Surrogate-model predictions for possibly hypothetical materials (not first-principles results)

According to ML-r2SCAN, with HSE06's ε∞, rhombohedral C₁₂H₁₂CrO₆ (R3) has a static dielectric constant κ of 3.73.

At the ML-r2SCAN and r2SCAN+rVV10 level, tetragonal BaLaS₂F (P4/mmm) shows a static dielectric constant κ of 28.5.

At the ML-r²SCAN level, rhombohedral CsRb₂Sc₂AlF₁₂ (R3̄) shows a static dielectric constant κ of 6.7.

At the ML-PBE0 level, monoclinic potassium rubidium beryllium oxide K₇RbBe₄O₈ (P2₁/c) shows a static dielectric constant κ of 8.4.